Source of all values: a machine-learned model estimating the named method's output, not calculations or measurements. Some random noise has been added.

The predicted binding energy E_b for neutral defects (positive if bound) for the (N_Ge + F_Ge) complex in Ge (germanium), using estimated HSE, is 1.8 eV.
The estimated r²SCAN+rVV10 data give the relaxed work of separation (cost per unit area of detaching the film, with the impurity on the more favourable face) for an interface holding 7.2 atoms/nm² of S between palladium(001) and zinc oxide (10-10) (remark: this method failed a lab check: a work of adhesion's change between two substrates) as 0.6 J/m^2.
For Co on Si's site next to interstitial Mo in diamond cubic Si (Fd-3m), the binding energy (isolated defects minus complex) for neutral pair from neutral constituents at the estimated HSE level of theory is about 2.4 eV.
The interfacial segregation energy obtained with estimated r²SCAN for the hafnium digermanide/germanium(001) interface with the Ru interstitial (remark: an idealized interface) is -2.91 eV.
Density functional theory with estimated HSE puts the E_b (isolated defects minus complex) for neutral defects for the Cl-N pair (Cl_O–N_O) in θ-aluminum(III) oxide at about 4.7 eV.
For an interstitial Mn atom paired with an O-for-As substitution (Mn_i–O_As) in CuAu-type InGaAs2 (ordered alloy), the binding energy of the complex (energy released on pairing) for neutral pair from neutral constituents at the estimated HSE level of theory is 1.6 eV.
In estimated r²SCAN, the interfacial segregation energy (energy at the preferred interface site, taking the semiconductor interior as zero) associated with one Nb atom in an interstitial position at an interface site in the Pd2Ga (relaxed from COD 8102983)/silicon(110) stack (remark: an idealized interface) is -2.49 eV.
Entry for the nearest-neighbour pair of Si substituting for S and substitutional Cr on the Mo site in molybdenum disulfide monolayer (remark: all defects neutral): estimated HSE pair binding energy = 1.0 eV.
The table lists the estimated HSE interstitial trapping energy for a single Ru interstitial bound to the dopant-decorated vacancy BV in diamond cubic Si (remark: all defects neutral) as 4.76 eV.
The short answer is that the estimated HSE association energy (positive means attraction) for neutral pair from neutral constituents for the complex formed by substitutional bismuth and vanadium at an interstitial site in germanium (Ge) is 0.1 eV.
For a pair made of a substitutional boron dopant and the nickel interstitial in α-germanium, we find the estimated HSE pairing energy for neutral defects (energy released on pairing) to be 1.7 eV.
The value we adopt for the estimated r²SCAN interface segregation energy (lowest-energy interface site minus semiconductor bulk site) of Bi occupying one Si site at the buried interface of aluminum-covered SiGe(110) (remark: an idealized interface) is -1.2 eV.
The estimated HSE number for the binding energy E_b for neutral defects (energy cost of separating the pair) of a defect pair of titanium-site strontium and an interstitial gold atom in rutile (titanium dioxide) is about 1.6 eV.
